Predictions of a model fitted to DFT for known or invented materials (not calculations):

At the ML-r²SCAN level, triclinic Be3CdGa2Ag2Se8 [P-1] shows a shear elastic modulus of 25.5 GPa. According to ML-r²SCAN+rVV10, orthorhombic KSr5GdCd2Sb6 [Pnma] has an E_form of -1.06 eV atom⁻¹. At the ML-r²SCAN level, neutral Vac_Zr in trigonal ZrYAl2 [P-3m1] (Zr-rich) shows a formation enthalpy of 2.32 eV. According to ML-r²SCAN, tetragonal YNi4Ga8 [I4/mmm] has a predicted energy gap of 0.00 eV.